crystal  symmetry  system  method  remark  result
Th$_4$Sc$_8$Sn$_3$C$_9$  P$\bar{6}$m2  (0001) face  ML-r2SCAN+rVV10  -  work function 4.68 eV
TlInI$_2$  Amm2  (001) face  ML-r2SCAN+rVV10  -  surface energy 0.25 J/m2
Bi(0001) on CaTiO$_3$(100) (orthorhombic perovskite type)  -  -  ML-r2SCAN+rVV10  this method failed a lab check  work of separation 0.35 J/m²
LaFeO$_3$ (lanthanum ferrite)  R3c  -  ML-r2SCAN+U  -  mean linear thermal expansion at 300 K 9.4 ppm/K
Fd-3m LiZn(100) on P-3m1 BaMg2P2(0001)  -  -  ML-r2SCAN+rVV10 with HSE06 band edges  this method failed a lab check  electron barrier 0.25 eV
Nb$_3$Os/InAlAs$_2$(001) metal-semiconductor junction  -  -  ML-r2SCAN with HSE06 band edges  this method failed a lab check  electron barrier 0.55 eV
LaCuTe$_2$  P3m1  antisite copper on the lanthanum sublattice  ML-DD-RSH-CAM  further charges may be stable  transition level above valence band (0/-1) 0.04 eV
CsCuBr$_6$  P$\bar{1}$  -  ML-r2SCAN+rVV10  -  mean electron effective mass 0.98 m_e
amorphous SiO2/HfO2 with an oxide layer of 50% La and 50% W, at 10.9×10¹⁴ cations/cm²  -  -  ML-r2SCAN meta-GGA  a learned potential made the glass; this method failed a lab check; the HfO2 is largely crystalline  threshold shift -0.418 V
CaYAsTe  R3m  -  ML-r2SCAN+rVV10  -  estimated band gap 0.67 eV
Li$_3$TbY$_3$WO$_{10}$  Cmmm  (151) face  ML-r2SCAN meta-GGA  4f levels left out  ionization energy 2.90 eV
VTeSe  Cm  -  ML-r2SCAN+rVV10  -  bulk modulus 34.9 GPa